# A fitted model's guesses (not first-principles results)

* Al3O17PSr2Te6 [No. 203]: ML-r2SCAN+rVV10 m_e* 2.13 mₑ
* C13H17FO3S [No. 4]: ML-r2SCAN m_e* 6.9 mₑ
* B2InO6Si [No. 2]: ML-r2SCAN+U m_e* 2.25 mₑ
* AgCl6CsSb [No. 5]: ML-r2SCAN+rVV10 m_e* 13.1 mₑ
* CsH32Mg15Rb [No. 12]: ML-r2SCAN+rVV10 m_e* 0.70 mₑ
* Ga2Mg3MnO8 [No. 12]: ML-r2SCAN m_e* 4.9 mₑ
* BiHgO5V [No. 2]: ML-r2SCAN+U m_e* 1.94 mₑ
* Na2NiO2 [No. 36]: ML-r2SCAN m_e* 2.76 mₑ
* Cu4S4V [No. 121]: ML-r2SCAN m_e* 2.56 mₑ
* barium aluminum tantalate [No. 87]: ML-r2SCAN m_e* 1.09 mₑ
* Ge4Mn2O11 [No. 2]: ML-r2SCAN+U m_e* 4.7 mₑ
* Cs2BaSiO4 [P213]: ML-r2SCAN m_e* 0.46 mₑ
* CoF6Sr2 [No. 14]: ML-r2SCAN+U+rVV10 m_e* 48 mₑ
* AlCCl4CuO [No. 2]: ML-r2SCAN+rVV10 m_e* 13.3 mₑ
* CaHf4O12Y3 [No. 1]: ML-r2SCAN+U m_e* 1.79 mₑ
* BaCuRbSe2 [No. 67]: ML-r2SCAN+rVV10 m_e* 0.51 mₑ